A fitted model's guesses for known or invented materials (not simulated directly).

We ran ML-r2SCAN on HfRh2Ge (space group I41/amd) and found that its wavelength (dip in reflectance) is 575 nm.
We ran ML-r2SCAN+rVV10 on Os(0001) on a WC-terminated W2C(110) substrate (remark: this method failed a lab check) and found that its contact angle is 69 degrees.
We ran ML-r2SCAN+rVV10 on Ag2ZnSnTeO3 (space group Cm) and found that its elastic constant (C44) is 20 GPa.
When Tl4V3Cu4PO16 (space group P-1) (at 300 K) is calculated with ML-r2SCAN, the lattice thermal conductivity is 0.7 W/(m K).
When CrTe3Pd4Se2 (space group No. 8) is calculated with ML-r2SCAN+rVV10, the volume is 22 Å³ per atom.
We ran ML-r2SCAN on CaRh2Al3 (space group No. 63) and found that its interband ε2 (5 eV) is 6.5.
When SrCaLa5B5 (space group No. 143) is calculated with ML-r2SCAN, the mean interband ε2 from 800 to 2500 nm is 30.
We ran ML-r2SCAN on Ta4Zn3 (space group No. 191) and found that its volume is 16 Å³ per atom.
We ran ML-r2SCAN on Mg12CuIn3 (space group No. 123) and found that its interband ε2 (0.5 eV) is 105.
When C12H16MoO7S (space group No. 2) is calculated with ML-r2SCAN+rVV10, the hole density of states mass is 11 m_e.
We ran ML-r2SCAN on a (11-23)-oriented SrSiO3 surface (space group No. 148) (from the bulk band edges) and found that its electron affinity is 0.3 eV.
When ScBrCl2 (space group No. 12) is calculated with ML-r2SCAN + SOC, the conduction spin splitting is 0 meV.